# A fitted model's guesses for known or invented materials (not calculations)

Compound	Space group	Theory	Estimated E_gap [eV]
trigonal Al3BSbAu3O16	#156	ML-DFT-HSE06	2.61